Estimated by a model fitted to DFT

Fm-3m RbCl (100) covered by Cmcm Nb2B3 (010) | ML-r²SCAN+rVV10 (remark: this method failed a lab check: work of separation) | work of separation W_sep: 0.42 J/m^2
K(110) on SrMoO4(001) (scheelite structure) | ML-r²SCAN+rVV10 (remark: this method failed a lab check: a work of adhesion's change between two substrates) | work of separation W_sep: 0.52 J/m^2
Ce (001)/Ti-terminated Ti3SiC2 (0001) | ML-r²SCAN+rVV10 (remark: this method has passed no lab check, and failed one on pairs that react) | work of separation W_sep: 2.81 J/m^2
Pa-3 MgTe2 (100) covered by Pnma Sr2Ge (100) | ML-r²SCAN+rVV10 | work of separation W_sep: 2.23 J/m^2
P42/mnm SnO2 (100) covered by Fm-3m LaSe (100) | ML-r²SCAN+rVV10 (remark: this method failed a lab check: work of separation) | work of separation W_sep: 2.53 J/m^2
Be(0001) on CoO-ended PtCoO2(01−11) (delafossite structure) | ML-r²SCAN+rVV10 (remark: this method has passed no lab check, and failed one on pairs that react) | work of separation W_sep: 2.53 J/m^2
P-3m1 MgI2 (0001) covered by I4/mmm MoSi2 (110) | ML-r²SCAN+rVV10 (remark: this method failed a lab check: work of separation) | work of separation W_sep: 0.39 J/m^2
P63/mmc Hf2S (0001) covered by I4/mmm MoSi2 (110) | ML-r²SCAN+rVV10 | work of separation W_sep: 4.14 J/m^2
Pnma SrNbO3 (010) covered by P6/mmm BaAg5 (10-10) | ML-r²SCAN+rVV10 | work of separation W_sep: 1.2 J/m^2
Ama2 Sr2SnS4 (010) covered by Cmcm LaRh (010) | ML-r²SCAN+rVV10 (remark: this method failed a lab check: work of separation) | work of separation W_sep: 1.09 J/m^2
V (110)/CdF2 (110) | ML-r²SCAN+rVV10 (remark: this method failed a lab check: a work of adhesion's change between two substrates) | work of separation W_sep: 2.8 J/m^2
P4/nmm LaCuOS (001) covered by I4/mmm La2O2Te (102) | ML-r²SCAN+rVV10 | work of separation W_sep: 1.19 J/m^2